Surrogate-model predictions

When single-layer BiOI contacted by TaS2 is calculated with ML-r2SCAN+rVV10, the work of separation without relaxation is 0.25 J m-2.

When TmBaO3 [No. 221] is calculated with ML-r2SCAN (remark: without LO-TO splitting), the highest Γ-point phonon frequency is 544 1/cm.

We ran ML-r2SCAN+rVV10 on TaBaCsS4 [No. 173] and found that its estimated band gap E_g is 2.94 eV.

We ran ML-r2SCAN on In2Ru6Al [Fm-3m] and found that its enthalpy of formation is 0.06 eV per atom.

We ran ML-r2SCAN+rVV10 on K4Rb6Ce5I20Cl10 [C2/m] and found that its enthalpy of formation is -1.79 eV per atom.

When Ir2MgO6 [No. 136] is calculated with ML-r2SCAN, the enthalpy of formation is -1.34 eV per atom.

When Sn2InY2 [No. 127] is calculated with ML-r2SCAN, the Drude plasma energy ħΩ_p is 3.47 eV.

When the cubic TiPtSn(100)/orthorhombic BaTiO3(100) heterojunction, coincidence cell 3 is calculated with ML-r2SCAN+rVV10 with HSE06 band edges, the VBO (TiPtSn − BaTiO3) is 3.00 eV.

We ran ML-r2SCAN+rVV10 on cubic Ge(110) deposited on hexagonal MoSe2(0001) (remark: this method failed a lab check) and found that its work of interfacial separation is 0.32 J m-2.

When the CdxMg1−xTe (x = 0.8125)/HgxCd1−xTe (x = 0.625) heterojunction, strained to Hg0.625Zn0.375Te (001) is calculated with ML-HSE06 + spin-orbit coupling (remark: this method failed a lab check), the CBO (Hg0.625Cd0.375Te − Cd0.8125Mg0.1875Te) is -0.91 eV.

We ran ML-r2SCAN+rVV10 with HSE06 band edges on the cubic LiCl(100)/cubic Bi4Ge3O12(100) heterojunction and found that its VBO (LiCl − Bi4Ge3O12) is -0.07 eV.

When CoAl(110) on TiO2(101) (anatase structure) is calculated with ML-r2SCAN+rVV10 with HSE06 band edges, the electron barrier height is 0.14 eV.

We ran ML-DD-RSH-CAM on a germanium-for-arsenic substitution in BeAs2 [No. 15] (remark: further charges may be stable) and found that its trap level E_t − E_v (0/-) is 0.05 eV.

When MnLu2GaO6 [P1] is calculated with ML-HSE06, the estimated band gap E_g is 2.88 eV.

We ran ML-r2SCAN+rVV10 on Cs2Sc2ZrTe6 [C2/m] and found that its shear modulus G is 16.5 GPa.

We ran ML-RPBE on a GaCd23Ni34NaGe5(001) slab [No. 65] and found that its H adsorption energy (RPBE) is -0.34 eV.

When amorphous 52.7In2O3–36.6HfO2–10.7ZrO2 (mol%) is calculated with ML-r2SCAN+rVV10 (remark: a learned potential made the glass), the Young's modulus is 116 GPa.

When interstitial boron diffusion in MnZrB [No. 63] (path: the easiest) is calculated with ML-r2SCAN on a learned potential's paths, the migration energy barrier is 1.70 eV.

We ran ML-r2SCAN and r2SCAN+rVV10 on Th3Sb4 [No. 220] and found that its ε_inf is 26.1.

When a-TiO0.8N0.8 is calculated with ML-r2SCAN (remark: a learned potential made the glass), the zero-frequency dielectric constant is 36.7.

When Cr(110) on a LiGaO2(010) (β-NaFeO2 structure) substrate is calculated with ML-r2SCAN+rVV10 with HSE06 band edges, the electron barrier height is 0.96 eV.

When the (010) surface of Mn2Ti13 [P-1] is calculated with ML-r2SCAN, the vacuum work function is 3.97 eV.

When a-Ge23As13Se58S6 is calculated with ML-r2SCAN+rVV10 (remark: a learned potential made the glass), the Young's modulus is 15.1 GPa.

When YPr2Na3O6 [No. 148] is calculated with ML-PBEsol (remark: without LO-TO splitting), the highest Γ-point phonon frequency is 513 1/cm.

We ran ML-r2SCAN on the interface between crystalline NbZr and a-Al2O3, with 4.5 interfacial O atoms per nm² (remark: a learned potential made the glass; this method failed a lab check) and found that its Φ_m,eff is 3.69 eV.

We ran ML-r2SCAN+rVV10 with HSE06 band edges on a cubic NdCd(100)/trigonal Mg4Nb2O9(0001) stack (remark: this method failed a lab check; 4f levels left out) and found that its electron barrier height is 0.36 eV.

We ran ML-r2SCAN+rVV10 with HSE06 band edges on the orthorhombic GdAlO3(100)/cubic Mg2Sn(111) heterojunction (remark: 4f levels left out) and found that its VBO (GdAlO3 − Mg2Sn) is -4.93 eV.

We ran ML-r2SCAN on Cs3KBe2F8 [P63] and found that its valence-band hole effective mass is 22.9 m_0.

We ran ML-r2SCAN with HSE06's shift on amorphous Ge16Sb36Se29Te19 (remark: a learned potential made the glass; this method failed a lab check) and found that its estimated Tauc gap is 0.66 eV.

We ran ML-r2SCAN on Al3Zr3C [No. 227] and found that its shear modulus G is 92 GPa.

We ran ML-r2SCAN on a-Te0.9Al0.1O1.323N0.418 (remark: a learned potential made the glass) and found that its energy of formation (E_form) is -1.31 eV per atom.

When In2MgSrO5 [No. 199] is calculated with ML-r2SCAN (remark: without LO-TO splitting), the highest Γ-point phonon frequency is 661 1/cm.